Estimates, from a fitted model

Columns: ML-estimated Debye temperature [K]; ML-estimated enthalpy of formation [eV/atom]; ML-estimated room-temperature thermal conductivity [W m⁻¹ K⁻¹]; ML-estimated hardness [GPa]
MnPO₃ is 469 -2.40 3.74 5.0
SrAs₂W₂ is 226 -0.43 10.9 4.78
N3Pd4Si4 is 385 -0.43 13.6 9.1
Ti₀.₉₅La₀.₀₅ is 347 -0.02 9.6 2.68
Mo0.63W0.37Se2 is 246 -0.73 24.7 3.87
NdNi₂GeP is 380 -0.90 19.8 5.3
orthorhombic Cr₀.₀₈Zr₀.₉₂K₀.₄Te₂ (space group Pbcm) is 163 -1.08 0.82 1.81
RbAg₂Se₂ is 157 -0.57 1.78 0.56
Cu₅Sn₈ is 236 -0.06 44.7 3.05
AgCo₂AlTe₄ is 187 -0.27 1.91 2.63
PtAsSe is 263 -0.44 10.6 6.6
ScAl₂Ge₂ is 361 -0.47 35.0 4.17
Sc₃SbTeRu₄ is 298 -0.71 7.3 7.2
tetragonal PdGa₅Co (space group P4/mmm) is 330 -0.36 30.5 4.56
KNi₂As₂ is 213 -0.43 12.2 2.54
LaCr4P12 is 560 -0.53 5.0 9.1
K₂Eu₂Al₂Si₂Ge is 243 -0.48 1.81 3.04
Ca₂Si₃Pd is 384 -0.66 16.7 5.8
Pt₁₄GaSi is 223 -0.19 19.4 2.97
NdIrIn₅ is 243 -0.48 43.7 2.41
SrRu2 is 217 0.11 13.5 4.17
NdNiC is 311 -0.43 10.1 6.7
EuFe₂Si₂ is 365 -0.51 7.0 7.1
WMnB₃ is 639 -0.38 32.8 21.2
CdAs4Se7 is 194 -0.22 0.93 1.18
TaReV is 332 -0.27 45.3 7.4
NaCl₀.₉I₀.₁ is 279 -2.05 2.81 0.184
HfGe2Rh2 is 300 -0.77 13.0 6.3
Ti₂SbTeNi₂ is 297 -0.59 4.03 5.1
TaCuP is 340 -0.56 9.4 7.5
Nb₄Ni₃Te₁₆ is 180 -0.39 11.4 2.30
orthorhombic TmCo₄P₃ (space group Pnma) is 475 -0.81 12.4 9.2